Surrogate-model predictions for known or invented materials

crystal, method, remark, elastic modulus (E) [GPa]
a-La0.45Hf0.31Al0.24O0.66N0.66, ML-r²SCAN+rVV10, a learned potential made the glass, 103
a-In8Ge5Te10Se77 (at.%), ML-r²SCAN+rVV10, a learned potential made the glass, 16
amorphous Si45La24B20Li11 oxide, ML-r²SCAN+rVV10, a learned potential made the glass, 64
"a-B2O3–SiO2–ZrO2 (27.4 mol% B2O3, 49.7 mol% SiO2, 22.9 mol% ZrO2)", ML-r²SCAN+rVV10, a learned potential made the glass, 51
"a-ZnO–Ga2O3–WO3 (81.3 mol% ZnO, 9.9 mol% Ga2O3, 8.8 mol% WO3)", ML-r²SCAN+rVV10, a learned potential made the glass, 87
amorphous Ti41Co28La23Ge8 oxynitride with 17% N, ML-r²SCAN+rVV10, a learned potential made the glass, 105
amorphous Ni50Ti50 oxide, ML-r²SCAN+rVV10, a learned potential made the glass, 119
a-P3Se7S90 (at.%), ML-r²SCAN+rVV10, a learned potential made the glass, 11
a-Bi10Sb59S31 (at.%), ML-r²SCAN+rVV10, a learned potential made the glass, 28
"a-SiO2–La2O3–P2O5–CaO (77.5 mol% SiO2, 7.3 mol% La2O3, 5.1 mol% P2O5, 10.1 mol% CaO)", ML-r²SCAN+rVV10, a learned potential made the glass, 63
amorphous Zr85Ba15 oxide, ML-r²SCAN+rVV10, a learned potential made the glass, 112
a-Zr58Ge17N25 (at.%), ML-r²SCAN, a learned potential made the glass; the modulus is about 15% above a fully relaxed glass's, 141
a-As23Sb18Se59 (at.%), ML-r²SCAN+rVV10, a learned potential made the glass, 17
a-In19S81 (at.%), ML-r²SCAN+rVV10, a learned potential made the glass, 20
"a-ZnO–GeO2–ZrO2 (58 mol% ZnO, 24 mol% GeO2, 18 mol% ZrO2)", ML-r²SCAN+rVV10, a learned potential made the glass, 95
a-In27Te73 (at.%), ML-r²SCAN+rVV10, a learned potential made the glass, 23
"a-Ta2O5–Ga2O3–BaO (64.2 mol% Ta2O5, 19.3 mol% Ga2O3, 16.5 mol% BaO)", ML-r²SCAN+rVV10, a learned potential made the glass, 83
amorphous Ge69Ni31 oxide, ML-r²SCAN+rVV10, a learned potential made the glass, 60
"a-HfO2–ZrO2–Ga2O3 (62.6 mol% HfO2, 27.5 mol% ZrO2, 9.9 mol% Ga2O3)", ML-r²SCAN+rVV10, a learned potential made the glass, 141
a-SiO2-TiO2 (molar ratio 86:14), ML-r²SCAN+rVV10, a learned potential made the glass, 63
"a-Al35Zr32N33 (at.%, 2.004 g/cc)", ML-r²SCAN+rVV10, a learned potential made the glass, 144
amorphous Si45K45P10 oxide, ML-r²SCAN+rVV10, a learned potential made the glass, 33
a-In29Te65Se6 (at.%), ML-r²SCAN+rVV10, a learned potential made the glass, 24
"a-B2O3–Y2O3–ZrO2–P2O5 (61.1 mol% B2O3, 19.4 mol% Y2O3, 14.8 mol% ZrO2, 4.6 mol% P2O5)", ML-r²SCAN+rVV10, a learned potential made the glass, 70
amorphous W46Ga31Se23 oxide, ML-r²SCAN+rVV10, a learned potential made the glass, 38
a-Ga2O3-La2O3 (molar ratio 74:26), ML-r²SCAN+rVV10, a learned potential made the glass, 95
amorphous Ga30Te63Se7, ML-r²SCAN+rVV10, a learned potential made the glass, 25
Fe51Na30Bi13Al6 metallic glass (at.%), ML-r²SCAN, a learned potential made the glass; the modulus is about 15% above a fully relaxed glass's, 45
amorphous P93H7 at 2.312 g/cm³, ML-r²SCAN+rVV10, a learned potential made the glass, 65
a-In2O3-WO3 (molar ratio 56.2:43.8), ML-r²SCAN+rVV10, a learned potential made the glass, 83
"a-HfO2–Al2O3–Nb2O5 (62.1 mol% HfO2, 26.2 mol% Al2O3, 11.7 mol% Nb2O5)", ML-r²SCAN+rVV10, a learned potential made the glass, 140
a-Si0.53Al0.38Ca0.09O0.93N0.52, ML-r²SCAN+rVV10, a learned potential made the glass, 144